Surrogate-model predictions

Vacancy-mediated N diffusion on the C sublattice in 4H-SiC (2- charge state) was studied in ML-r2SCAN meta-GGA, where its migration barrier equals 3.77 eV. Fe_i migration in monoclinic HfO2 (3+ charge state) was studied in ML-estimated r2SCAN meta-GGA, where its migration barrier equals 3.31 eV. Within surrogate r2SCAN meta-GGA, Ni_i migration in GaSb (2+ charge state) is found to have a migration barrier of 0.57 eV. Pd_i migration in zircon-type ZrSiO4 (2+ charge state) was studied in ML-predicted r2SCAN meta-GGA, where its migration barrier equals 0.84 eV.